# A fitted model's guesses for possibly hypothetical materials

When Ni₂CoMg₆ (Fmmm) is calculated with ML-r²SCAN, the Poisson's ratio σ is 0.26.
We ran ML-r²SCAN on Yb3Mg6ZrTaRu (Cmcm) and found that its Poisson's ratio σ is 0.27.
When Tb₂OS₂ (P2₁/c) is calculated with ML-r²SCAN, the Poisson's ratio σ is 0.29.
When Co₆LaSi₄ (P6̄m2) is calculated with ML-r²SCAN, the Poisson's ratio σ is 0.25.
We ran ML-r²SCAN on Pd₂Si (P6₃/m) and found that its Poisson's ratio σ is 0.38.
We ran ML-r²SCAN on ZnCuIrMg₃Y₃ (P6̄) and found that its Poisson's ratio σ is 0.33.
When CaCuP₂O₈ (C2/m) is calculated with ML-r²SCAN, the Poisson's ratio σ is 0.25.
We ran ML-r²SCAN on Y₈AsSb₄S₃ (R3̄m) and found that its Poisson's ratio σ is 0.23.
When YBi₂AgS₅ (Cmc2₁) is calculated with ML-r²SCAN, the Poisson's ratio σ is 0.30.
When Al₂AuRh₃ (P4/mmm) is calculated with ML-r²SCAN, the Poisson's ratio σ is 0.32.
We ran ML-r²SCAN on melilite-type MgBa₂Si₂O₇ and found that its Poisson's ratio σ is 0.29.
When Hf₅GeSi₅ (C2/m) is calculated with ML-r²SCAN, the Poisson's ratio σ is 0.24.
We ran ML-r²SCAN on Rh₂Mg₃Y₃Ca₄ (P6̄) and found that its Poisson's ratio σ is 0.32.
When TiSi₆Ir₄Ru₆ (P1) is calculated with ML-r²SCAN, the Poisson's ratio σ is 0.31.
When Mg2CoO3 (P-3m1) is calculated with ML-r2SCAN+U, the Poisson's ratio σ is 0.23.
We ran ML-r²SCAN on MoCo₂V₃ (Imm2) and found that its Poisson's ratio σ is 0.32.